Rough figures, taken from calculations and perturbed at random.

With the approximate HSE06 functional, the E_bind (positive if bound) for neutral defects for Al on C's site next to As on C's site in C (Fd-3m) works out to about 3.79 eV.
According to approximate r2SCAN+rVV10 with HSE06 band edges, the n-type SBH for I4/mmm MoSi2(001) on a C2/m CuNbO3(110) substrate (remark: this method failed a lab check: a barrier's change between two metals on one substrate) equals 0.69 eV.
With approximate r2SCAN, the E(d = 4.01 Å) − E(nearest pair) for q = +1 (lowest found) for As on Ge's site next to Sn on Ge's site in diamond-cubic Ge (Fd-3m) is about 0.2 eV.
We consider interstitial Ru (Ru_i) diffusion in hafnium oxide (P21/c, no. 14, monoclinic, +1 charge state, unpaired electrons: 1), for which the approximate HSE06 migration energy for two-dimensional diffusion in the (1 0 0) plane is 3.30 eV.
Density functional theory with approximate HSE06 puts the partitioning energy (bulk AlAs minus bulk GaAs) for O in place of As at the interface of AlAs on GaAs(001) (1.56×10¹⁴ per cm²) (remark: a nearly equal site gives another shift) at -1.05 eV.
In the approximate r2SCAN description of Fe replacing Ga or In at the interface of In0.25Ga0.75N grown on GaN(0001) (2.85·10¹⁴ at./cm²) (remark: a nearly equal site gives another shift), the energy on the Ga site in the fifth atomic layer of GaN relative to the main interface site is about 0.03 eV.
